Estimated by a model fitted to DFT

{"compound": "monoclinic ZrO2", "system": "nearest-neighbour configuration of substitutional Mo on the Zr site and In substituting for Zr", "method": "estimated HSE06", "defect-pair binding energy for In_Zr(-1) + Mo_Zr(-1) → In_Zr–Mo_Zr(-2) [eV]": -0.12}
{"compound": "diamond cubic Si", "space_group": "Fd-3m", "system": "substitutional Pt on the Si sublattice next to a Mn atom at an interstitial site", "method": "ML-HSE06", "binding energy with pair and constituents neutral [eV]": 1.57}
{"compound": "zinc-blende CdTe", "system": "As on Te's site next to Si on Cd's site", "method": "ML-HSE06", "binding energy (Fermi level at the conduction band's bottom) [eV]": 0.61}
{"compound": "polar orthorhombic HfO2", "system": "Ca at a Hf site paired with a Ni_i interstitial", "method": "ML-predicted HSE06", "binding energy (positive if they attract) (Ca_Hf(-2) + Ni_i(+1) → Ca_Hf–Ni_i(-1)) [eV]": 0.78}
{"compound": "cubic In2O3", "system": "substitutional Se on the O site with substitutional Be on the In site as its nearest neighbour", "method": "surrogate HSE06", "pair binding energy (Be_In(+1) + Se_O(+2) → Be_In–Se_O(+3)) [eV]": 3.09}
{"compound": "4H-SiC", "system": "oxygen interstitial beside an iodine atom occupying a silicon site", "method": "ML-estimated HSE06", "complex binding energy for total charge 0 [eV]": 1.91}
{"compound": "α-Al2O3", "system": "Li substituting for Al and a single Hf atom replacing Al side by side", "method": "ML-predicted HSE06", "association energy for Hf_Al(+1) + Li_Al(0) → Hf_Al–Li_Al(+1) [eV]": 0.62}
{"compound": "bulk hexagonal BN", "system": "Fe_B-N_B pair", "method": "ML-HSE06", "binding energy of the complex formed via Fe_B(-1) + N_B(0) → Fe_B–N_B(-1) [eV]": 1.16}